Formula & Symmetry & Case & Theory & Result \\
\hline
Ca5Al2Zr5 & Pmmn & - & ML-DFT (r2SCAN) & cohesive energy per atom with spin-orbit coupling (SOC) 3.86 eV atom⁻¹ \\
BiNb3O9 & P21/m & neutral Nb vacancy, Nb-rich & ML-DFT (r2SCAN) & ΔM$_{net}$ 1.02 μ_B \\
UNa$_3$Co$_2$S$_8$ & Pm & - & ML-DFT (r2SCAN) & cohesive energy per atom with spin-orbit coupling (SOC) 3.86 eV atom⁻¹ \\
CuIn$_4$Sb$_4$S & R3m & - & ML-r²SCAN+rVV10 & imaginary part of the dielectric constant due to interband transitions at 1.5 eV 7.1 \\
Li$_2$LuYFe$_2$H$_{12}$ & P$\bar{4}$m2 & - & ML-r²SCAN shifted to the HSE06 gap & 589 nm refractive index 2.29 \\
Rb3Cd2Cl2F5 & I4/mmm & - & ML-DFT (r2SCAN) & predicted lowest direct bandgap including spin-orbit interaction 4.45 eV \\
Y2Ni3Al5 & Ibam & - & ML-DFT (r2SCAN) & optical absorption per unit volume of a small spherical particle in water between 700 and 1350 nm 6.70 μm²/μm³ \\
InCoF$_4$ & C2/c & 300 K & ML-r²SCAN+U & lattice thermal diffusivity α$_L$ 0.51 mm²/s \\
Na3As3Rh4S12 & Immm & - & ML-r²SCAN+rVV10 & second-order elastic constant C$_{13}$ 28 GPa \\
Ni26Ge6Rh4N5 & P-62m & - & ML-DFT (r2SCAN) & cohesive energy per atom 4.75 eV atom⁻¹ \\
RbTa$_6$WCl$_4$O$_5$ & P2$_1$2$_1$2$_1$ & - & ML-r²SCAN shifted to the HSE06 gap & 589 nm refractive index 2.98 \\
Sr$_2$Ni$_4$SnAs$_3$ & P$\bar{4}$m2 & - & ML-DFT (r2SCAN) & imaginary part of the dielectric constant due to interband transitions at 5 eV 7.91 \\